compound	symmetry	theory	formation energy [eV per atom]
GaAgPtPd	#8	ML-DFT (r2SCAN)	-0.4